Nb22Ti10Te68 glass
functional: ML-r²SCAN+rVV10
remark: a learned potential made the glass
formation energy relative to the pure elements: -0.32 eV/atom

81Na2O–19B2O3 glass (mol%)
functional: ML-r²SCAN+rVV10
remark: a learned potential made the glass
formation energy relative to the pure elements: -2.03 eV/atom